Estimated by a model fitted to DFT

When a defect pair of a carbon dopant on an oxygen site and a silicon dopant on a germanium site in rutile GeO$_{2}$ (P4$_{2}$/mnm, tetragonal) is calculated with surrogate HSE06 hybrid DFT (remark: shallow levels aren't counted), the charge-state transition level (4+/2+) under the CBM is 2.29 eV.
We ran estimated HSE06 hybrid DFT on B on Al's site next to K on Al's site in θ-Al2O3 (C2/m) (remark: shallow levels aren't counted) and found that its charge-state transition level (1+/0) referenced to the VBM is 0.75 eV.
We ran ML-predicted HSE06 hybrid DFT on a defect pair of a beryllium dopant on a gallium site and a sodium dopant on a gallium site in hexagonal GaN and found that its binding energy of the complex for (Be$_{Ga}$-Na$_{Ga}$)′ formed from Be$_{Ga}$′ + Na$_{Ga}^{×}$ (energy cost of separating the pair) is 0.69 eV.
When the niobium–vacancy pair moving on the germanium sublattice in diamond-cubic Ge (neutral) is calculated with ML-estimated r2SCAN meta-GGA, the migration barrier is 1.58 eV.
When a defect pair of a phosphorus dopant on a silicon site and interstitial sodium in 4H-SiC is calculated with ML-estimated HSE06 hybrid DFT (remark: shallow levels aren't counted), the charge-state transition level (2+/0) under the CBM is 0.4 eV.
We ran estimated HSE06 hybrid DFT on a defect pair of a substitutional tin impurity and interstitial vanadium in Si-I and found that its binding energy of the complex for neutral pair from neutral constituents (energy cost of separating the pair) is 0.12 eV.
We ran surrogate HSE06 hybrid DFT on a defect pair of a molybdenum dopant on a zinc site and a nitrogen dopant on a selenium site in zinc-blende ZnSe (F$\bar{4}$3m, cubic) and found that its binding energy of the complex for (Mo$_{Zn}$-N$_{Se}$)$^{•}$ formed from Mo$_{Zn}^{••}$ + N$_{Se}$′ (energy cost of separating the pair) is 1.38 eV.
We ran ML-HSE06 hybrid DFT on a defect pair of a manganese dopant on a zirconium site and interstitial copper in HfZrO$_{4}$ (Pc, monoclinic) (compositionally ordered alloy) and found that its binding energy of the complex for (Mn$_{Zr}$-Cu$_{i}$)′ formed from Mn$_{Zr}$′′ + Cu$_{i}^{•}$ (energy cost of separating the pair) is 1 eV.
We ran estimated HSE06 hybrid DFT on a defect pair of a titanium dopant on a tungsten site and a zirconium dopant on a tungsten site in 2H-WSe$_{2}$ (P6$_{3}$/mmc, hexagonal) and found that its binding energy of the complex for n-type limit, E$_{F}$ = E$_{c}$ (energy cost of separating the pair) is -1.61 eV.
We ran ML-HSE06 hybrid DFT on a defect pair of a silver dopant on a hafnium site and a lutetium dopant on a hafnium site in ferroelectric orthorhombic HfO$_{2}$ and found that its binding energy of the complex for (Ag$_{Hf}$-Lu$_{Hf}$)$^{•}$ formed from Ag$_{Hf}^{•}$ + Lu$_{Hf}^{×}$ (energy cost of separating the pair) is 0.7 eV.
We ran ML-HSE06 hybrid DFT on a defect pair of a silicon dopant on an arsenic site and interstitial carbon in zinc-blende GaAs (F$\bar{4}$3m, cubic) and found that its binding energy of the complex for E$_{F}$ = E$_{v}$ + E$_{g}$/2 (energy cost of separating the pair) is 0.58 eV.
When the barium–vacancy pair moving on the boron sublattice in zinc-blende BAs (+2 charge state) is calculated with surrogate r2SCAN meta-GGA, the migration barrier is 3.94 eV.
When a defect pair of an arsenic dopant on an oxygen site and interstitial iron in α-SnO (P4/nmm, tetragonal) is calculated with ML-predicted HSE06 hybrid DFT, the binding energy of the complex for (As$_{O}$-Fe$_{i}$)$^{•}$ formed from As$_{O}$′ + Fe$_{i}^{••}$ (energy cost of separating the pair) is 0.89 eV.
We ran ML-estimated HSE06 hybrid DFT on a defect pair of an aluminum dopant on a zirconium site and an indium dopant on a zirconium site in monoclinic ZrO$_{2}$ and found that its binding energy of the complex for (Al$_{Zr}$-In$_{Zr}$)$^{×}$ formed from Al$_{Zr}^{×}$ + In$_{Zr}^{×}$ (energy cost of separating the pair) is 1.53 eV.
When a defect pair of an oxygen dopant on a sulfur site and a tin dopant on a molybdenum site in molybdenite (MoS$_{2}$) (P6$_{3}$/mmc, hexagonal) is calculated with estimated HSE06 hybrid DFT, the binding energy of the complex for n-type limit, E$_{F}$ = E$_{c}$ (energy cost of separating the pair) is 0.29 eV.
We ran estimated r2SCAN meta-GGA on Ru$_{i}$ diffusion in cuprite Cu$_{2}$O (+4 charge state) and found that its migration barrier is 1.08 eV.